(110)-oriented ScPt₂Zn₄ surface [No. 136]
functional: ML-RPBE
RPBE adsorption energy of OOH: 2.53 eV

PtInF₆ [No. 12]
functional: ML-r²SCAN
ΔHf: -2.01 eV atom⁻¹

CaAu₂GeSe₄ [No. 23]
functional: ML-r²SCAN+rVV10
remark: without LO-TO splitting
top zone-centre optical mode: 279 cm-1

ZrSe₂Cl₂ homobilayer
functional: ML-r²SCAN+rVV10
remark: this method failed a lab check
work of adhesion (Wad): 0.229 J m-2

amorphous Ge45Ga27Te15Se13
functional: ML-r²SCAN+rVV10
remark: a learned potential made the glass
Young's modulus: 60 GPa

TaMo₂C₂ [No. 70]
functional: ML-HSE
estimated E_gap: 0.00 eV

Mg₂HgZnSe₄ [No. 121]
functional: ML-r²SCAN+rVV10
average electron effective mass: 0.162 m0

ScMg₂P₃ [No. 164]
functional: ML-r²SCAN
resistivity ρ at 300 K: 37.1 μΩ cm